Estimates, from a fitted model

ML-estimated melting point [K]
AgSbAs₂Se₆ 723
TiAg₂S₃ 1057
TlPO₂ 797
Tm₅Ir₃ 1924
PCl₅ 252
CsCCl4 445
Sb2Br3Cl3 380
Sr₂Zn₁₇ 1043
LiV 1023
RbCs 321
ReTa₂ 3168
Al₀.₆₇In₀.₃₃N 2176
Ge₃Ir₂ 1481
In8S6.885Se1.215 (C2/c) 1104
Na₃Zn₂F₇ (I4/mmm, tetragonal) 1011
Sc₄Si₂Ni₅ 1574
Na4Ge24 713
ScI₃ 1009
ZrBr4 593
La₂Cu 868
ClF 176
Eu₄Pd₄Rh₆Se₅ 1447
CaAu 1319
Cs₃PrF₆ 1187
MgAg₀.₉₂Si₀.₀₈ 943
Cd0.73Cu0.27O 1365
NiAg₃ 1178
Ta₀.₈Nb₀.₂C₀.₉₄ 3885
Zr₀.₇Ta₀.₃B₂ 3510
CsB₂Br₃ 618
Cs1.5Rb0.5 314
YbBi 1545